A fitted model's guesses for known or invented materials (not first-principles results):

Calculations on MgBe2N2 in I4/mcm, no. 140 (at 300 K) with ML-r²SCAN yield a kL (no isotope scattering) of 21.3 W/m-K.

Calculations on Na3YO3 in R-3, no. 148 (temperature: 300) with ML-r²SCAN yield a direction-averaged phonon thermal conductivity of the isotopically pure crystal at 300 K from the Boltzmann transport equation with r2SCAN of 4.9 W/m-K.

Calculations on TiOI2 in Cmc21, no. 36 (at 300 K) with ML-r2SCAN+U yield a kL (no isotope scattering) of 3.9 W/m-K.

With ML-r2SCAN+rVV10, we obtain for InAsS in Pnma, no. 62 (temperature: 300) a direction-averaged phonon thermal conductivity of the isotopically pure crystal at 300 K from the Boltzmann transport equation with r2SCAN of 6.4 W/m-K.

With ML-r2SCAN+rVV10, we obtain for Bi2ZrSnS6 in P21/m (temperature: 300) a direction-averaged phonon thermal conductivity of the isotopically pure crystal at 300 K from the Boltzmann transport equation with r2SCAN of 1.36 W/m-K.

With ML-r2SCAN+rVV10, we obtain for CsNaPdAs2 in Cmcm a direction-averaged phonon thermal conductivity of the isotopically pure crystal at 300 K from the Boltzmann transport equation with r2SCAN of 0.93 W/m-K.

Calculations on KSrTe2O7 in Ama2, no. 40 (at 300 K) with ML-r²SCAN yield a kL (no isotope scattering) of 1.99 W/m-K.

With ML-r²SCAN, we obtain for Sr2CaMoO6 in Pmmn, no. 59 a direction-averaged phonon thermal conductivity of the isotopically pure crystal at 300 K from the Boltzmann transport equation with r2SCAN of 2.13 W/m-K.

With ML-r²SCAN, we obtain for Mg5ZnP4 in Pm a direction-averaged phonon thermal conductivity of the isotopically pure crystal at 300 K from the Boltzmann transport equation with r2SCAN of 1.82 W/m-K.

Calculations on BeZrO3 in Cc, no. 9 (temperature: 300) with ML-r²SCAN yield a direction-averaged phonon thermal conductivity of the isotopically pure crystal at 300 K from the Boltzmann transport equation with r2SCAN of 7.3 W/m-K.

With ML-r²SCAN, we obtain for Zn2In2CoRuSe8 in P3m1, no. 156 (at 300 K) a kL (no isotope scattering) of 4.0 W/m-K.

With ML-r²SCAN, we obtain for Ba7V4O17 in R-3m, no. 166 (at 300 K) a kL (no isotope scattering) of 0.76 W/m-K.

With ML-r²SCAN, we obtain for TaNb2Zn3Ru3O18 in Pc, no. 7 (at 300 K) a kL (no isotope scattering) of 3.4 W/m-K.

With ML-r2SCAN+U, we obtain for K2MgNiF6 in P4/mmm, no. 123 (at 300 K) a kL (no isotope scattering) of 4.6 W/m-K.

Calculations on KMnSb in P63/mmc, no. 194 with ML-r²SCAN yield a direction-averaged phonon thermal conductivity of the isotopically pure crystal at 300 K from the Boltzmann transport equation with r2SCAN of 3.23 W/m-K.

With ML-r2SCAN+rVV10, we obtain for Sr2InAlSe5 in Cmc21, no. 36 (at 300 K) a kL (no isotope scattering) of 1.05 W/m-K.